Estimates, from a fitted model

For each compound: ML-estimated energy gap [electronvolts]; ML-estimated volume per atom [Å³ per atom]; ML-estimated total thermal conductivity [W/(m K)]; ML-estimated Debye temperature [kelvin]
IrNaO2 1.86, 11.1, 11, 387
Sn0.9In0.1S 1.10, 25, 0.74, 217
Te1.8V0.2P2O9 2.74, 13.1, 2.5, 396
KGdGeO4 5.24, 15.4, 2.9, 354
Mn0.12Hg0.88Te 0.44, 32, 0.73, 128
RbMn0.1Zn0.9P3O9 5.24, 14.8, 1.9, 378
Ag0.49Cu1.51CdSnS4 1.37, 22, 1.7, 251
Sr3Bi2MoS3O12 2.76, 15.9, 1.2, 286
S3Tl2 1.67, 26, 0.74, 142
tetragonal Cu1.9Ag0.1ZnSnSe4 (I-4) 0.99, 23, 2.8, 243
Si0.75Ge0.25C 2.87, 10.8, 130, 974
Mn0.02Zr0.98S3 1.95, 21, 4.9, 296
monoclinic Na1.2Y0.37Nb0.63Cl6 (P21/c) 2.98, 27, 0.70, 185
AgNaS3Zr 1.91, 21, 0.9, 243
HgK2Se8Sn3 1.90, 31, 0.58, 148
RbFe1.4Mg0.6S3 1.23, 25, 2.5, 233
In8S1.83Se13.17 1.57, 26, 0.9, 183
Ga0.7In0.3As0.28Sb0.72 0.51, 28, 4.6, 257
Cd0.48Ga0.52P0.15S0.85 2.35, 22, 2.1, 259
RuGe0.75Sn0.25 0.09, 14.9, 4.0, 355
KScO0.4S1.6 3.16, 21, 2.8, 375
Cs12Li2Pb3Br2Cl18 4.28, 35, 0.27, 133
K3.97Na0.03HgP2 1.45, 36, 1.3, 181
Na0.2475Li0.0825V2O5 2.03, 12.8, 2.4, 433
B0.19Ga0.81N 3.82, 10.4, 15, 671
InGe0.98Si0.02Te3 0.93, 31, 0.71, 165
Br6CdK4 4.83, 33, 0.64, 151
Zn2.4024Cd0.3276Al0.18N2 1.74, 12.0, 5.4, 428
K2NbCuS3.92Te0.08 2.67, 27, 1.2, 210
Cr2Gd4O13S8 2.62, 15.8, 2.3, 341
Cr2F8Se6Sr7 1.60, 20, 1.6, 287
MgBi1.95Sb0.05O6 1.89, 12.6, 11, 407